Estimated by a model fitted to DFT

monoclinic Ga2O3, nearest-neighbor pair of a Cr interstitial and Ge at a Ga site
functional: surrogate HSE06
binding energy (positive if they attract) (Ge_Ga(+1) + Cr_i(+1) → Ge_Ga–Cr_i(+2)): -0.43 eV

anatase TiO2, Mg substituting for Ti directly beside the Sr-on-Ti substitution
functional: estimated HSE06
binding energy (positive if they attract) (Fermi level at the conduction band's bottom): -0.34 eV

2H-MoS2, Se_S substitution beside substitutional silver on the molybdenum sublattice
functional: ML-HSE06
stabilization energy of the pair in Ag_Mo(0) + Se_S(0) → Ag_Mo–Se_S(0): 0.09 eV

quartz (SiO2) [P3221], interstitial H next to interstitial Li
functional: surrogate HSE06
complex binding energy, H_i(-1) + Li_i(+1) → H_i–Li_i(0): 1.91 eV

InGaZnO4 [P2/m], first-neighbour pair formed by Y at a site normally held by In and W at a site normally held by In, an ordered alloy
functional: ML-HSE06
binding energy for E_F pinned at the conduction band's bottom: 0.11 eV

monoclinic ZrO2, nearest-neighbor pair of potassium at a zirconium site and germanium at a zirconium site
functional: surrogate HSE06
binding energy (Fermi level at mid-gap): 0.91 eV

bixbyite In2O3, Cr at an interstitial site next to substitutional Ti on the In site
functional: ML-predicted HSE06
neutral-state association energy: 0.29 eV

wurtzite BeO, extra, interstitial chlorine atom paired with a lithium atom at an interstitial site
functional: surrogate HSE06
binding energy evaluated at the valence band's top: -0.93 eV

monoclinic HfO2, nearest-neighbour pair of a single Re atom replacing Hf and a vacancy left by a missing Hf atom
functional: estimated HSE06
energy lowering upon pairing, Re_Hf(+2) + v_Hf(0) → Re_Hf–v_Hf(+2): 0.88 eV

diamond cubic elemental silicon, complex of Fe at an interstitial site and vanadium at an interstitial site
functional: ML-estimated HSE
binding energy Eb ((Feᵢ–vanadiumᵢ)× formed from Feᵢ× + vanadiumᵢ×, positive = bound): 0.74 eV

fluorite CaF2, O_F-Ni_i complex
functional: surrogate HSE06
defect-pair binding energy for O_F(+1) + Ni_i(+2) → O_F–Ni_i(+3): -0.14 eV

HfSiO4 [I41/amd], substitutional Ag on the Si sublattice paired with a Ge atom occupying a Si site
functional: estimated HSE06
pair binding energy at total charge -3: 0 eV

wurtzite GaN, F atom at an interstitial site beside Cu substituting for Ga
functional: ML-HSE06
binding energy for Cu_Ga(-1) + F_i(-1) → Cu_Ga–F_i(-2): -0.02 eV

α-Al2O3 [R-3c], complex of S replacing an O atom and Si at an Al site
functional: ML-estimated HSE06
reaction energy gain for S_O(0) + Si_Al(-3) → S_O–Si_Al(-3): 1.15 eV

Hf0.5Zr0.5O2 in hafnia's polar orthorhombic form, with Hf and Zr in alternate (001) planes, first-neighbour pair formed by one Na atom in place of a host Hf atom and substitutional W on the Hf site
functional: estimated HSE06
complex binding energy, Na_Hf(-3) + W_Hf(-1) → Na_Hf–W_Hf(-4): -0.31 eV

4H-SiC [P63mc], Mn_C-Co_i pair
functional: ML-HSE06
pair binding energy for a Fermi level at mid-gap: 0.99 eV

wurtzite AlN, missing Al atom paired with interstitial Li
functional: ML-HSE06
complex binding energy for total charge +1: 1.45 eV

zinc-blende InP, nearest-neighbour configuration of a single Ga atom replacing P and the Lu_In substitutional defect
functional: ML-estimated HSE06
binding energy associated with Ga_P(-1) + Lu_In(0) → Ga_P–Lu_In(-1): 0.08 eV

rutile GeO2, F on O's site next to Sr on Ge's site
functional: ML-predicted HSE06
binding energy (positive if they attract) (F_O(+1) + Sr_Ge(+1) → F_O–Sr_Ge(+2)): 0.68 eV

cubic BN, As on the N sublattice paired with a single O atom replacing N at nearest-neighbour distance
functional: estimated HSE06
binding energy (positive if they attract) (between neutral defects): 0.42 eV